Estimates from a network trained on simulations:

ML-r²SCAN run on Al3CuLa2Zn4 [P-4m2, no. 115] finished: cohesive energy with spin-orbit coupling = 3.23 eV/atom
ML-r²SCAN run on ErTi2 [Cmcm, no. 63] finished: cohesive energy with spin-orbit coupling = 4.36 eV/atom
ML-r²SCAN run on Be15Ni3Pt2Zr2 [P-6m2, no. 187] finished: cohesive energy with spin-orbit coupling = 4.64 eV/atom
ML-r²SCAN run on Cu5Mo5Nb5Se2Te3 [Pm, no. 6] finished: cohesive energy with spin-orbit coupling = 4.78 eV/atom
ML-r²SCAN run on Ir2Rh7Sr3 [Pmma, no. 51] finished: cohesive energy with spin-orbit coupling = 4.78 eV/atom
ML-r²SCAN run on BaAu8Zr2 [C2/m] finished: cohesive energy with spin-orbit coupling = 4.36 eV/atom
ML-r²SCAN run on AlAuLa [P-62m, no. 189] finished: cohesive energy with spin-orbit coupling = 4.51 eV/atom
ML-r²SCAN run on Mg3MoTi12 [P4/mmm, no. 123] finished: cohesive energy with spin-orbit coupling = 4.11 eV/atom
ML-r²SCAN run on Mg2Au [I4/mmm] finished: cohesive energy with spin-orbit coupling = 2.81 eV/atom
ML-r²SCAN run on ThNbAl6 [P4/mmm] finished: cohesive energy with spin-orbit coupling = 4.56 eV/atom
ML-r²SCAN run on GaIr2Rh3O10 [C2/m] finished: cohesive energy with spin-orbit coupling = 4.81 eV/atom
ML-r²SCAN run on AuC2InZr4 [P-6m2, no. 187] finished: cohesive energy with spin-orbit coupling = 6.24 eV/atom
ML-r²SCAN run on GeTa3S6 [P63/mcm] finished: cohesive energy with spin-orbit coupling = 5.48 eV/atom
ML-r²SCAN run on Ta2TiPt3 [R-3m] finished: cohesive energy with spin-orbit coupling = 6.60 eV/atom
ML-r²SCAN run on Al11Ca9Cu3Fe3 [C2/m, no. 12] finished: cohesive energy with spin-orbit coupling = 3.47 eV/atom
ML-r2SCAN+rVV10 run on Rb4Ba10Na3Ag6Sn3F48 [P-1] finished: cohesive energy with spin-orbit coupling = 4.46 eV/atom
ML-r²SCAN run on Ag6SeY [Pmm2, no. 25] finished: cohesive energy with spin-orbit coupling = 3.26 eV/atom
ML-r²SCAN run on Cs11La3Ga2Po4Au12 [Pmmm] finished: cohesive energy with spin-orbit coupling = 2.94 eV/atom
ML-r²SCAN run on Ga8Ge4Au [Cm] finished: cohesive energy with spin-orbit coupling = 3.11 eV/atom
ML-r²SCAN run on CsF8HfNb2 [Immm, no. 71] finished: cohesive energy with spin-orbit coupling = 5.51 eV/atom
ML-r²SCAN run on Ba8Ga24Sn4AsP3 [P4] finished: cohesive energy with spin-orbit coupling = 3.23 eV/atom
ML-r²SCAN run on Ba8In9Pt3Rh8 [C2/m, no. 12] finished: cohesive energy with spin-orbit coupling = 3.93 eV/atom
ML-r2SCAN+rVV10 run on La8NiSb3Te4 [Fm-3m, no. 225] finished: cohesive energy with spin-orbit coupling = 4.99 eV/atom
ML-r²SCAN run on Ir2RuSc3 [P-3m1, no. 164] finished: cohesive energy with spin-orbit coupling = 6.13 eV/atom
ML-r²SCAN run on Ba3Ca3Ga6Rh2 [C222, no. 21] finished: cohesive energy with spin-orbit coupling = 3.34 eV/atom
ML-r²SCAN run on LaPt4Si4Y [P4mm, no. 99] finished: cohesive energy with spin-orbit coupling = 5.86 eV/atom
ML-r²SCAN run on Ga5Ag6 [C2/m] finished: cohesive energy with spin-orbit coupling = 2.78 eV/atom
ML-r2SCAN+rVV10 run on AuCl2I2Tl [C2/c, no. 15] finished: cohesive energy with spin-orbit coupling = 2.34 eV/atom
ML-r²SCAN run on Ga3La2PPd4 [P-4m2, no. 115] finished: cohesive energy with spin-orbit coupling = 4.50 eV/atom
ML-r²SCAN run on IK3O4 [Pmn21, no. 31] finished: cohesive energy with spin-orbit coupling = 3.05 eV/atom
ML-r²SCAN run on Cu6Zn [R-3, no. 148] finished: cohesive energy with spin-orbit coupling = 3.60 eV/atom
ML-r²SCAN run on Co4Cu4FeSi4Zn2 [I-43m, no. 217] finished: cohesive energy with spin-orbit coupling = 4.14 eV/atom